{"formula": "LiLaS2", "sg": "No. 14", "case": "neutral vacancy on the S sublattice (V_S), S-rich", "xc": "ML-r2SCAN+rVV10", "formation energy [eV]": 4.72}
{"formula": "Fr9Ag3As2I6", "sg": "No. 166", "case": "neutral vacancy on the I sublattice (V_I), I-rich", "xc": "ML-r2SCAN+rVV10", "formation energy [eV]": 3.61}
{"formula": "C18H15ClO4", "sg": "No. 4", "case": "neutral vacancy on the C sublattice (V_C), C-rich", "xc": "ML-r2SCAN", "formation energy [eV]": 0.23}
{"formula": "KY2Zr3N6", "sg": "P-3m1", "case": "neutral Y vacancy, Y-rich", "xc": "ML-r2SCAN", "formation energy [eV]": 4.86}
{"formula": "Al5Os2S12", "sg": "No. 12", "case": "neutral vacancy on the Al sublattice (V_Al), Al-rich", "xc": "ML-r2SCAN", "formation energy [eV]": 4.30}
{"formula": "LiTaO(GeO4)", "sg": "P21/m", "case": "neutral O vacancy, O-rich", "xc": "ML-r2SCAN+U", "formation energy [eV]": 3.79}
{"formula": "La6Mg2AgP", "sg": "No. 46", "case": "neutral vacancy on the La sublattice (V_La), La-rich", "xc": "ML-PBEsol", "formation energy [eV]": 1.53}
{"formula": "LiAg3O4", "sg": "No. 47", "case": "neutral vacancy on the O sublattice (V_O), O-rich", "xc": "ML-r2SCAN", "formation energy [eV]": 0.63}